Machine-learning estimates, not calculations

When the nearest-neighbour pair of substitutional Au on the Si site and the P_C substitutional defect in 4H-SiC is calculated with ML-HSE06 (remark: shallow levels aren't counted), the +1/0 charge-state transition energy above the VBM is 0.38 eV. When a complex of germanium substituting for zirconium and antimony at a zirconium site in monoclinic ZrO2 is calculated with ML-HSE06 (remark: shallow levels aren't counted), the transition level for -1/-3 relative to the VBM is 3.94 eV. When the Ag_In-Sn_In pair in bixbyite In2O3 (space group Ia-3) is calculated with estimated HSE06 (remark: shallow levels aren't counted), the location of ε(+1/0) above the valence band edge is 0.83 eV. When the nearest-neighbour configuration of interstitial N and a single Sn atom replacing Hf in monoclinic HfO2 (space group P21/c) is calculated with surrogate HSE06 (remark: shallow levels aren't counted), the transition level above valence band (-1/-3) is 3.67 eV. When a vanadium interstitial paired with a Na interstitial in wurtzite AlN is calculated with surrogate HSE06 (remark: shallow levels aren't counted), the trap level Et − Ev (+2/+3) is 2.14 eV. We ran ML-estimated HSE06 on the nearest-neighbour pair of interstitial Si and P at a site normally held by Si in silicon (remark: shallow levels aren't counted) and found that its position of the 0/-1 level above the VBM is 0.83 eV. We ran estimated HSE06 on the nearest-neighbour pair of the N interstitial and a single Ga atom replacing Si in α-quartz SiO2 (remark: shallow levels aren't counted) and found that its (+1/0) level measured from the valence band maximum is 1.86 eV. When N on O's site next to interstitial Ni in θ-Al2O3 is calculated with ML-estimated HSE06 (remark: shallow levels aren't counted), the +2/+1 level, VBM-referenced is 1.46 eV. When Mg on Ga's site next to P on Ga's site in ZB GaAs is calculated with ML-HSE06 (remark: shallow levels aren't counted), the ε(+1/0) referenced to the valence band edge is 1.1 eV. When the 1NN complex of a single Re atom replacing Hf with the Ag_Zr substitutional defect in HfZrO4 (space group Pc) (an ordered alloy) is calculated with ML-predicted HSE06 (remark: shallow levels aren't counted), the (-5/-6) level measured from the valence band maximum is 5.45 eV. We ran ML-HSE06 on a complex of B substituting for Zn and Mn on the Zn sublattice at nearest-neighbour separation in InGaZnO4 (space group P2/m) (an ordered alloy) (remark: shallow levels aren't counted) and found that its transition level above valence band (+3/+2) is 0.28 eV. We ran estimated HSE06 on Ca on the Sc sublattice directly beside Si at a site normally held by Sc in C-type Sc2O3 (remark: shallow levels aren't counted) and found that its transition level above valence band (+2/+1) is 0.43 eV.